Predictions of a model fitted to DFT.

Calculations on a neutral P vacancy in Ti7SiP8 [Fm-3m] (P-rich) with ML-DFT-r2SCAN yield a total moment difference (final − initial) of -0.01 Bohr magnetons. Calculations on a neutral vacancy on the Rh sublattice (V_{Rh}) in RhCo3 [Pm-3m, #221] (μ_Rh at the Rh-rich limit) with ML-DFT-r2SCAN yield a total moment difference (final − initial) of -0.58 Bohr magnetons. Calculations on a neutral vacancy on the W sublattice (V_{W}) in Mg3WO6 [R-3, #148] (μ_W at the W-rich limit) with ML-DFT-r2SCAN yield a total moment difference (final − initial) of 0.34 Bohr magnetons. With ML-DFT-r2SCAN, we obtain for a neutral vacancy on the Mo sublattice (V_{Mo}) in Mo15S19 [P63/m, #176] (μ_Mo at the Mo-rich limit) a total moment difference (final − initial) of 0.01 Bohr magnetons. With ML-DFT-r2SCAN, we obtain for a neutral vacancy on the Sr sublattice (V_{Sr}) in Sr5Ge8O21 [C2/c, #15] (μ_Sr at the Sr-rich limit) a total moment difference (final − initial) of 1.13 Bohr magnetons. With ML-DFT-r2SCAN, we obtain for a neutral vacancy on the Ba sublattice (V_{Ba}) in Ba6CaZr(BO3)6 [R-3, #148] (μ_Ba at the Ba-rich limit) a total moment difference (final − initial) of 1.88 Bohr magnetons. With ML-DFT-r2SCAN, we obtain for a neutral Mg vacancy in Mg7SnTe8 [F-43m] (Mg-rich) a total moment difference (final − initial) of 0.01 Bohr magnetons. With ML-DFT-r2SCAN, we obtain for a neutral vacancy on the Se sublattice (v_{Se}) in V3SeS3 [I4132, #214] (μ_Se at the Se-rich limit) a total moment difference (final − initial) of 1.63 Bohr magnetons. With ML-DFT-r2SCAN, we obtain for a neutral Si vacancy in Zr5SiSb2 [I4/mcm] (Si-rich) a total moment difference (final − initial) of 0.01 Bohr magnetons. Calculations on a neutral vacancy on the S sublattice (V_{S}) in PdS [P42/m, #84] (μ_S at the S-rich limit) with ML-DFT-r2SCAN yield a total moment difference (final − initial) of -0.01 Bohr magnetons. With ML-DFT-r2SCAN, we obtain for a neutral vacancy on the S sublattice (V_{S}) in Y3CuSiS7 [P63, #173] (μ_S at the S-rich limit) a total moment difference (final − initial) of 0.00 Bohr magnetons. Calculations on a neutral Rh vacancy in BaRh2P4 [I4/mmm] (Rh-rich) with ML-DFT-r2SCAN yield a total moment difference (final − initial) of 0.00 Bohr magnetons. With ML-DFT-r2SCAN, we obtain for a neutral vacancy on the Ru sublattice (V_{Ru}) in Ru5Ge2 [Ibam, #72] (μ_Ru at the Ru-rich limit) a total moment difference (final − initial) of 0.00 Bohr magnetons. Calculations on a neutral O vacancy in HfO [P-62m] (O-rich) with ML-DFT-r2SCAN yield a total moment difference (final − initial) of -0.01 Bohr magnetons. Calculations on a neutral vacancy on the Si sublattice (V_{Si}) in Ir3Si2 [P-3m1, #164] (μ_Si at the Si-rich limit) with ML-DFT-r2SCAN yield a total moment difference (final − initial) of 0.00 Bohr magnetons. Calculations on a neutral vacancy on the Fe sublattice (V_{Fe}) in Tl3Fe2S4 [Pnma, #62] (μ_Fe at the Fe-rich limit) with ML-DFT-r2SCAN yield a total moment difference (final − initial) of 3.21 Bohr magnetons.